Surrogate-model predictions

Calculations on Na(110) on SrSnO3(001) (orthorhombic perovskite structure) with ML-predicted r2SCAN+rVV10 (remark: this method failed a lab check: a work of adhesion's change between two substrates) yield a W_sep of 1.7 J m⁻².
Calculations on β-Ta2N(0001)/hexagonal NiSb(0001) with ML-predicted r2SCAN+rVV10 yield a W_sep of 4.45 J m⁻².
With ML-predicted r2SCAN+rVV10, we obtain for CsCl-type TbZn(111)/tetragonal PdHg(101) a W_sep of 2.59 J m⁻².
With ML-predicted r2SCAN+rVV10, we obtain for α-V3S(110)/A15 Nb3Te(111) a W_sep of 3.47 J m⁻².
Calculations on Pm-3m YZn(110) on R-3 CaMgC2O6(21-34) with ML-predicted r2SCAN+rVV10 (remark: this method failed a lab check: work of separation) yield a W_sep of 1.09 J m⁻².
Calculations on tetragonal TiAl(001)/orthorhombic Pt3Ge2(100) with ML-predicted r2SCAN+rVV10 yield a W_sep of 4.51 J m⁻².
With ML-predicted r2SCAN+rVV10, we obtain for a film of Mg(0001) on scheelite-type CaMoO4(112) (remark: this method failed a lab check: a work of adhesion's change between two substrates) a W_sep of 0.79 J m⁻².
With ML-predicted r2SCAN+rVV10, we obtain for P63/mmc Ti2AlN(0001) on R-3m Ti5Al2C3(0001) a W_sep of 4.79 J m⁻².